Machine-learning estimates for possibly hypothetical materials.

With ML-r2SCAN with HSE06 band edges, we obtain for the tantalum disulfide/SiGe(110) interface (remark: this method failed a lab check) an n-SBH of 0.40 eV.
Calculations on the MgCu2/silicon(110) interface, with Mo segregated at the interface with ML-r2SCAN with HSE06 band edges (remark: this method failed a lab check) yield an n-SBH of 0.52 eV.
With ML-r2SCAN with HSE06 band edges, we obtain for the yttrium monotelluride/SiGe(001) interface (remark: this method failed a lab check) an n-SBH of 0.54 eV.
With ML-r2SCAN with HSE06 band edges, we obtain for the V2Ga5/O-terminated diamond(110) interface (remark: this method failed a lab check) an n-SBH of 3.41 eV.
Calculations on the tantalum trialuminide/SiGe(110) interface with ML-r2SCAN with HSE06 band edges (remark: this method failed a lab check) yield an n-SBH of 0.61 eV.
With ML-r2SCAN with HSE06 band edges, we obtain for OsB2 on N-terminated diamond(001) (remark: this method failed a lab check) an n-SBH of 3.20 eV.
With ML-r2SCAN with HSE06 band edges, we obtain for Zr5Pb3 on Ge(111) (remark: this method failed a lab check) an n-SBH of 0.52 eV.
Calculations on the FeNi/4H-SiC(000-1) interface with ML-r2SCAN with HSE06 band edges (remark: this method failed a lab check) yield an n-SBH of 1.29 eV.
Calculations on the FeCo2Si/indium arsenide (110) interface with ML-r2SCAN with HSE06 band edges (remark: this method failed a lab check) yield an n-SBH of -0.54 eV.
With ML-r2SCAN with HSE06 band edges, we obtain for the IrGa/gallium nitride (000-1) interface (remark: this method failed a lab check) an n-SBH of 1.21 eV.
Calculations on LaIr5 on AlN(10-10) with ML-r2SCAN with HSE06 band edges (remark: this method failed a lab check) yield an n-SBH of 3.06 eV.
With ML-r2SCAN with HSE06 band edges, we obtain for the Yb3Si5/AlGaN2(10-10) interface (remark: this method failed a lab check) an n-SBH of 1.68 eV.
Calculations on the Au3In/diamond(110) interface with ML-r2SCAN with HSE06 band edges (remark: this method failed a lab check) yield an n-SBH of 3.95 eV.
Calculations on Sn4As3 on Ga2AsP(110) with ML-r2SCAN with HSE06 band edges (remark: this method failed a lab check) yield an n-SBH of 1.14 eV.
Calculations on the triiron silicide/silicon(111) interface, with Er segregated at the interface with ML-r2SCAN with HSE06 band edges (remark: this method failed a lab check; 4f levels left out) yield an n-SBH of 0.23 eV.
With ML-r2SCAN with HSE06 band edges, we obtain for ZrZn on InAs(001) (remark: this method failed a lab check) an n-SBH of -0.43 eV.
Calculations on PtTe2 on AlGaN2(10-10) with ML-r2SCAN with HSE06 band edges (remark: this method failed a lab check) yield an n-SBH of 2.06 eV.
Calculations on the molybdenum mononitride/4H-SiC(000-1) interface with ML-r2SCAN with HSE06 band edges (remark: this method failed a lab check) yield an n-SBH of 1.56 eV.
With ML-r2SCAN with HSE06 band edges, we obtain for the nickel monoboride/silicon(111) interface (remark: this method failed a lab check) an n-SBH of 0.59 eV.
Calculations on the cobalt distannide/AlGaN2(000-1) interface with ML-r2SCAN with HSE06 band edges (remark: this method failed a lab check) yield an n-SBH of 2.51 eV.
With ML-r2SCAN with HSE06 band edges, we obtain for the Ni2In/AlGaSb2(110) interface (remark: this method failed a lab check) an n-SBH of 0.45 eV.
With ML-r2SCAN with HSE06 band edges, we obtain for LaCu2 on AlGaN2(0001) (remark: this method failed a lab check) an n-SBH of 1.07 eV.
With ML-r2SCAN with HSE06 band edges, we obtain for CuGa2 on Ge(111) (remark: this method failed a lab check) an n-SBH of 0.69 eV.
With ML-r2SCAN with HSE06 band edges, we obtain for Ta2AlC on InAlAs2(110) (remark: this method failed a lab check) an n-SBH of 0.20 eV.
Calculations on NbO on GaN(0001) with ML-r2SCAN with HSE06 band edges (remark: this method failed a lab check) yield an n-SBH of 0.21 eV.
Calculations on the vanadium diantimonide/gallium nitride (000-1) interface with ML-r2SCAN with HSE06 band edges (remark: this method failed a lab check) yield an n-SBH of 0.80 eV.
Calculations on the MoPt2Si3/H-terminated diamond(111) interface with ML-r2SCAN with HSE06 band edges (remark: this method failed a lab check) yield an n-SBH of 4.75 eV.
With ML-r2SCAN with HSE06 band edges, we obtain for the Mg2La/InAlP2(001) interface (remark: this method failed a lab check) an n-SBH of 0.75 eV.
Calculations on the vanadium disilicide/β-Ga2O3(100) interface with ML-r2SCAN with HSE06 band edges (remark: this method failed a lab check) yield an n-SBH of 0.30 eV.
With ML-r2SCAN with HSE06 band edges, we obtain for the TiFe/AlGaSb2(001) interface (remark: this method failed a lab check) an n-SBH of 0.50 eV.
With ML-r2SCAN with HSE06 band edges, we obtain for the titanium phosphide/diamond(001) interface (remark: this method failed a lab check) an n-SBH of 3.99 eV.
With ML-r2SCAN with HSE06 band edges, we obtain for the NbIr/gallium arsenide (001) interface (remark: this method failed a lab check) an n-SBH of 0.54 eV.